Estimated by a model fitted to DFT

{"compound": "P2/c YTaO4(001) on P63mc AlN(11-20)", "method": "ML-r2SCAN+rVV10", "work of separation [J/m²]": 2.94}
{"compound": "ScS(100) [Fm-3m]/Mo3Ge(100) [Pm-3n]", "method": "ML-r2SCAN+rVV10", "work of separation [J/m²]": 2}
{"compound": "TaMoN(001) [P4/nmm]/TiB(001) [Pnma]", "method": "ML-r2SCAN+rVV10", "work of separation [J/m²]": 3.65}
{"compound": "P63/mmc Ho(0001) on R-3m RbNdS2(0001)", "method": "ML-r2SCAN+rVV10", "remark": "this method failed a lab check: work of separation", "work of separation [J/m²]": 0.42}
{"compound": "Nb2AlC(0001) [P63/mmc]/LaRu2(110) [Fd-3m]", "method": "ML-r2SCAN+rVV10", "work of separation [J/m²]": 4.54}
{"compound": "TaC(100) [Fm-3m]/RuAl2(111) [Fddd]", "method": "ML-r2SCAN+rVV10", "remark": "this method failed a lab check: work of separation", "work of separation [J/m²]": 1.95}
{"compound": "Ti3AlC(100) [Pm-3m]/Ni5Ge3(100) [C2]", "method": "ML-r2SCAN+rVV10", "work of separation [J/m²]": 3.8}
{"compound": "Ba2TiO4(010) [P21/c]/4H SiC(0001)B", "method": "ML-r2SCAN+rVV10", "work of separation [J/m²]": 1.86}
{"compound": "Rh(111) [Fm-3m]/Cr2O3(0001) [R-3c]", "method": "ML-r2SCAN+rVV10", "remark": "this method failed a lab check: work of separation", "work of separation [J/m²]": 1.74}
{"compound": "Im-3m K(110) on I41md NbAs(001)", "method": "ML-r2SCAN+rVV10", "work of separation [J/m²]": 0.9}
{"compound": "Pna21 MgGeN2(010) on Pnma LaBO3(100)", "method": "ML-r2SCAN+rVV10", "work of separation [J/m²]": 1.34}
{"compound": "Y(0001)–rutile-type IrO2(110) interface", "method": "ML-r2SCAN+rVV10", "remark": "this method has passed no lab check, and failed one on pairs that react", "work of separation [J/m²]": 5.93}